AgLa3GeSe7 (space group P63)
functional: ML-r²SCAN+rVV10 and r²SCAN
mean energy of the longitudinal polar phonons: 22.1 meV

Hf7Sr2O16 (space group R-3)
functional: ML-DFT (r2SCAN)
mean energy of the longitudinal polar phonons: 76.1 meV

InZn2AgPo4 (space group I-42m)
functional: ML-r²SCAN+rVV10 and r²SCAN
mean energy of the longitudinal polar phonons: 17.1 meV

BaZnO2 (space group P3121)
functional: ML-DFT (r2SCAN)
mean energy of the longitudinal polar phonons: 48.0 meV

TaAg3Sr2O6 (space group C2/m)
functional: ML-DFT (r2SCAN)
mean energy of the longitudinal polar phonons: 53.4 meV

Na2KBO3 (space group C2)
functional: ML-DFT (r2SCAN)
mean energy of the longitudinal polar phonons: 44.8 meV

V2GeTe4C2O21 (space group Pmn21)
functional: ML-r²SCAN+rVV10 and r²SCAN
mean energy of the longitudinal polar phonons: 61.8 meV

NiBeO2 (space group Pna21)
functional: ML-DFT (r2SCAN)
mean energy of the longitudinal polar phonons: 90.2 meV

YLaBa3O6 (space group R-3)
functional: ML-DFT (r2SCAN)
mean energy of the longitudinal polar phonons: 55.0 meV

MoMgZn2O6 (space group P-3m1)
functional: ML-DFT (r2SCAN)
mean energy of the longitudinal polar phonons: 61.1 meV

K3RbMg4Sb4 (space group P21/c)
functional: ML-r²SCAN+rVV10 and r²SCAN
mean energy of the longitudinal polar phonons: 19.6 meV

BiSc2SbS6 (space group C2/m)
functional: ML-DFT (r2SCAN)
mean energy of the longitudinal polar phonons: 30.9 meV

NaNiBrO6 (space group P312)
functional: ML-DFT (r2SCAN)
mean energy of the longitudinal polar phonons: 53.3 meV

TlIn3P4 (space group P-43m)
functional: ML-DFT (r2SCAN)
mean energy of the longitudinal polar phonons: 36.3 meV

CaH2O4 (space group I41/a)
functional: ML-DFT (r2SCAN)
mean energy of the longitudinal polar phonons: 57.9 meV

K2Zn3(As2O7)2 (space group Pm)
functional: ML-DFT (r2SCAN)
mean energy of the longitudinal polar phonons: 42.0 meV

La3PdO9Sb (space group P63)
functional: ML-DFT (r2SCAN)
mean energy of the longitudinal polar phonons: 49.8 meV

Bi2Ba6O11 (space group P1)
functional: ML-r²SCAN+rVV10 and r²SCAN
mean energy of the longitudinal polar phonons: 43.5 meV

CdYCsS3 (space group P-1)
functional: ML-r²SCAN+rVV10 and r²SCAN
mean energy of the longitudinal polar phonons: 28.8 meV

Sr3SO6 (space group R-3)
functional: ML-DFT (r2SCAN)
mean energy of the longitudinal polar phonons: 61.0 meV

UBeBaN3 (space group P21/m)
functional: ML-DFT (r2SCAN)
mean energy of the longitudinal polar phonons: 54.2 meV

ScTlTe2 (space group P63/mmc)
functional: ML-DFT (r2SCAN)
mean energy of the longitudinal polar phonons: 19.8 meV

Ti3Tl2Si3O13 (space group P1)
functional: ML-DFT (r2SCAN)
mean energy of the longitudinal polar phonons: 52.6 meV

InGa2Sb3 (space group I-4m2)
functional: ML-r²SCAN+rVV10 and r²SCAN
mean energy of the longitudinal polar phonons: 24.4 meV